Output of a DFT surrogate for materials that may not exist:

KC₃H₃O₃ bilayer by ML-r2SCAN+rVV10 (remark: this method failed a lab check) → work of separation 0.223 J/m^2
Ge₂MoO₆ (P4₂/mnm) by ML-r2SCAN+U (remark: without LO-TO splitting) → highest-frequency Γ mode without LO–TO splitting 827 cm⁻¹
tin–Si₁₋ₓSnₓ (x = 0.125) heterointerface on a (001) Ge substrate by ML-HSE06 + SOC (remark: this method failed a lab check) → VBO (Sn − Si₀.₈₇₅Sn₀.₁₂₅) 0.50 eV
LaPdSn₂Y (C2/m) by ML-r2SCAN → plasma frequency 2.30 eV
Ca₄LaTe₅ (I4/mmm) by ML-r2SCAN → heat of formation -1.90 eV/atom
Fe₄SbTe₃ (Pc), (010) slab by ML-RPBE → E_ads(Cl) from RPBE -0.36 eV
CaIn4GeO6 (P63) by ML-r2SCAN → predicted band gap 1.41 eV
AsBeNa (P6₃/mmc), (0001) slab, from the bulk band edges by ML-r2SCAN → VBM depth below vacuum 1.85 eV
AlGa₂GeOsTc (P2₁/c) by ML-HSE06 → predicted band gap 1.07 eV
monolayer MoSe2 on WSi2(110) by ML-r2SCAN+rVV10 → unrelaxed work of separation W_sep 0.84 J/m^2
amorphous In-Sn-W-O (cation ratio In:Sn:W = 83:9:8) by ML-r2SCAN with HSE06's shift (remark: a learned potential made the glass; this method failed a lab check) → predicted Tauc gap 2.60 eV
a-SiO₂/a-HfO₂ heterostructure with a ternary oxide interlayer of 75 cation% Ce and 25 cation% Nb by ML-r2SCAN (remark: a learned potential made the glass; this method failed a lab check; the HfO2 is largely crystalline) → threshold voltage shift ΔVth -0.467 V
LaHf3AlPd6O21 (Pbcn), Cl on O's site by ML-r2SCAN with HSE06 band edges (remark: further charges may be stable) → charge-state transition level (0/-) referenced to the VBM 2.31 eV
I4₁/amd yttrium phosphate (100)/P4̄m2 InGaSb₂(100) [zincblende (110)] heterostructure by ML-r2SCAN+rVV10 with HSE06 band edges → VBO (YPO₄ − InGaSb₂) -4.42 eV
Bi₇ITe₁₀ (P3m1), (112̄0) slab by ML-r2SCAN → VBM depth below vacuum 5.13 eV
iron/zinc sulfide (110) by ML-r2SCAN → energy per unit interface area 3.50 J/m^2